formula	theory	interface dipole potential [eV]
P63/mmc LiNbO2(0001) on P-3m1 SrMg2Bi2(0001)	ML-r2SCAN+rVV10	-2.55
cubic ZnGa2O4(100)/cubic BaS(100)	ML-r2SCAN+rVV10	2.12
orthorhombic CaMnO3(001)/trigonal Te(10-10)	ML-r2SCAN+rVV10	0.67
orthorhombic YCuS2(100)/orthorhombic Si2N2O(110)	ML-r2SCAN+rVV10	-0.05
Pnma Ca2Si(001) on R-3m NaErS2(10-14)	ML-r2SCAN+rVV10	-0.12
orthorhombic GeSe(100)/InSe(0001) [P63/mmc]	ML-r2SCAN+rVV10	0.02
tetragonal PdS(110)/tetragonal KN3(112)	ML-r2SCAN+rVV10	1.62
hexagonal Ta2GaC(0001)/rock-salt LiH(100)	ML-r2SCAN+rVV10	3.21
cubic SrZrO3(110)/hexagonal MoS2(0001)	ML-r2SCAN+rVV10	0.04
monoclinic Nb2O5(100)/perovskite LaLuO3(100)	ML-r2SCAN+rVV10	1.83
cubic Ar(111)/cubic GaSb(100), coincidence cell 2	ML-r2SCAN+rVV10	-0.18
tetragonal AgGaS2(101)/α-BaCu2S2(100)	ML-r2SCAN+rVV10	0.68
hexagonal MoS2(0001)/orthorhombic Ca2SnO4(010)	ML-r2SCAN+rVV10	0.22
β-Lu2Si2O7(110)/hexagonal MoSe2(0001)	ML-r2SCAN+rVV10	0.26
rock-salt LiF(100)/rhombohedral KErTe2(0001)	ML-r2SCAN+rVV10	0.22
rock-salt KF(100)/tetragonal ZrO2(001)	ML-r2SCAN+rVV10	-2.13
rhombohedral ScBO3(10-14)/monoclinic Ga2O3(100)	ML-r2SCAN+rVV10	-0.12
rhombohedral LaCuO2(01-12)/orthorhombic SrH2(011)	ML-r2SCAN+rVV10	-0.12
P6222 TaGe2(10-11) on Fm-3m LiI(111)	ML-r2SCAN+rVV10	0.79
rhombohedral NaErS2(0001)/rhombohedral Al4C3(0001)	ML-r2SCAN+rVV10	-1.33
P21/c Ba2TiO4(001) on Pnnm Bi2O2Se(110)	ML-r2SCAN+rVV10	-1.33
tetragonal Sm2O2Te(101)/rock-salt MgO(100)	ML-r2SCAN+rVV10	-0.46
Fm-3m LiBr(100) on R-3c Al2O3(0001)	ML-r2SCAN+rVV10	0.59
F-43m CdS(100) on P-1 HfZrO4(001) [baddeleyite (001)]	ML-r2SCAN+rVV10	-0.02
orthorhombic antiperovskite Sr3SiO(010)/TiO2(101) [I41/amd]	ML-r2SCAN+rVV10	-2.82
P63/mmc Li3P(0001) on I-42m Cu2HgSiTe4(001)	ML-r2SCAN+rVV10	-1.42
cubic ZnAl2O4(111)/orthorhombic BaCu2Se2(101), coincidence cell 2	ML-r2SCAN+rVV10	-1.62
hexagonal AlN(10-10)/cubic Ge(111)	ML-r2SCAN+rVV10	-0.94
rhombohedral NaYS2(0001)/rhombohedral Bi2GeTe4(0001)	ML-r2SCAN+rVV10	-0.91
orthorhombic BaSiO3(001)/tetragonal SrO2(001)	ML-r2SCAN+rVV10	-0.41
rhombohedral Ni3Se2(10-11)/perovskite YScO3(100)	ML-r2SCAN+rVV10	0.67
orthorhombic BaAg2(011)/spinel MgSc2S4(110)	ML-r2SCAN+rVV10	-1.96